Estimates for ideal, clean interfaces

ML-estimated r2SCAN+rVV10 predicts that Fm-3m TaC(100) on I4/mmm Rb2CaH4(001) (remark: this method failed a lab check: work of separation) has a work of separation of 0.52 J/m².

ML-estimated r2SCAN+rVV10 gives the orthorhombic Y4C5(010)/rhombohedral LiPb(10-11) interface a work of separation of 1.48 J/m².

ML-estimated r2SCAN+rVV10 gives P63/mcm Zr5Si3(10-10) on Pna21 BiInO3(100) (remark: this method failed a lab check: work of separation) a work of separation of 3.79 J/m².

ML-estimated r2SCAN+rVV10 gives the L12 ThRh3(110)/cubic PtSn2(110) interface a work of separation of 3.36 J/m².

ML-estimated r2SCAN+rVV10 predicts that the rhombohedral diyttrium carbide (0001)/hexagonal cadmium(0001) interface has a work of separation of 2 J/m².

ML-estimated r2SCAN+rVV10 predicts that Fm-3m Ac(111) on R-3 ZnTiO3(0001) (remark: this method failed a lab check: work of separation) has a work of separation of 1.98 J/m².

ML-estimated r2SCAN+rVV10 predicts that the NaTl-type LiGa(110)/tetragonal lanthanum oxytelluride (103) interface (remark: this method failed a lab check: work of separation) has a work of separation of 0.73 J/m².

ML-estimated r2SCAN+rVV10 predicts that the rock-salt potassium hydride (110)/orthorhombic InGaN2(110) [wurtzite (10-10)] interface has a work of separation of 1.44 J/m².

ML-estimated r2SCAN+rVV10 gives Pb(001) on Pd-ended PdCoO2(0001) (delafossite structure) (remark: this method has passed no lab check, and failed one on pairs that react) a work of separation of 3.11 J/m².

ML-estimated r2SCAN+rVV10 gives the tetragonal Nb4O5(100)/rhombohedral Ba2NF(10-14) interface (remark: this method failed a lab check: work of separation) a work of separation of 1.83 J/m².

ML-estimated r2SCAN+rVV10 predicts that the cubic rubidium chloride (100)/half-Heusler yttrium platinum antimonide (100) interface has a work of separation of 0.66 J/m².

ML-estimated r2SCAN+rVV10 predicts that P63/mmc Zr(10-11) on R-3m PtCoO2(0001) has a work of separation of 6.91 J/m².

ML-estimated r2SCAN+rVV10 gives the bcc sodium(110)/fcc silver(100) interface a work of separation of 1.17 J/m².

ML-estimated r2SCAN+rVV10 predicts that the cubic ScNiSb(110)/chalcopyrite copper aluminum ditelluride (110) interface has a work of separation of 1.74 J/m².

ML-estimated r2SCAN+rVV10 gives the hexagonal potassium bismuthide (0001)/β-PbF2(111) interface a work of separation of 0.37 J/m².

ML-estimated r2SCAN+rVV10 gives the cubic TmMg(100)/cubic silver bromide (100) interface (remark: this method failed a lab check: work of separation) a work of separation of 2.25 J/m².